Estimates for ideal, clean interfaces

formula  method  remark  work of separation [J/m²]
Mo(110)/Hf3Ge(110) stack  ML-predicted r²SCAN+rVV10  -  4.8
ZrH2(101)/Cu(100) stack  ML-predicted r²SCAN+rVV10  -  2.5
Bi2Ir2O7(110)/LaRh2(110) stack  ML-predicted r²SCAN+rVV10  -  3.1
Pa-3 PdSb2(111) on P6/mmm TiB2(0001)  ML-predicted r²SCAN+rVV10  -  3.7
TiAl3(112)/Zr9S2(101) stack  ML-predicted r²SCAN+rVV10  -  2.8
F-43m ZnSe(110) on I4/mmm K2HgO2(001)  ML-predicted r²SCAN+rVV10  -  0.2
LaRh(001)/Ba5Nb4O15(0001) stack  ML-predicted r²SCAN+rVV10  this method failed a lab check: work of separation  1.2
NdOCl(001)/Sr3Sn2O7(100) stack  ML-predicted r²SCAN+rVV10  -  0.6
Mo(110) on N-ended Ta2N(−12−11) (ε-Fe2N structure)  ML-predicted r²SCAN+rVV10  this method has passed no lab check, and failed one on pairs that react  4.4
Na2Se(110)/Cu2HgSiTe4(110) stack  ML-predicted r²SCAN+rVV10  -  0.7
Ho(10-10)/TaB(001) stack  ML-predicted r²SCAN+rVV10  -  3.5
MgCu2(100)/ZnF2(100) stack  ML-predicted r²SCAN+rVV10  this method failed a lab check: work of separation  2
Be(0001)/Ba2ZnO3(010) stack  ML-predicted r²SCAN+rVV10  this method failed a lab check: work of separation  0.6
HfB2(10-11)/RhSi(110) stack  ML-predicted r²SCAN+rVV10  -  2.9
Pa(101)/CuAu(110) stack  ML-predicted r²SCAN+rVV10  -  3.6
ZrS(001)/Sr(10-10) stack  ML-predicted r²SCAN+rVV10  -  1
P63/mmc AlTi4N3(0001) on 4H SiC(0001)B  ML-predicted r²SCAN+rVV10  this method failed a lab check: work of separation  6.1
CuAl(10-1)/BaO(100) stack  ML-predicted r²SCAN+rVV10  this method failed a lab check: work of separation  1.8
Pm-3m BaZrO3(100) on P3121 Se(10-10)  ML-predicted r²SCAN+rVV10  -  0.5
P63mc CdS(10-10) on R-3m SmSI(0001)  ML-predicted r²SCAN+rVV10  -  0.2
HfGeO4(001)/Sr(001) interface  ML-predicted r²SCAN+rVV10  this method failed a lab check: a work of adhesion's change between two substrates  2.2
Pd2B(010)/BaSiO3(001) stack  ML-predicted r²SCAN+rVV10  this method failed a lab check: work of separation  0.8
Ni(100)/Hf2Si(001) stack  ML-predicted r²SCAN+rVV10  -  4.7
Mg(0001) on ZnWO4(010) (wolframite structure)  ML-predicted r²SCAN+rVV10  this method failed a lab check: a work of adhesion's change between two substrates  1.1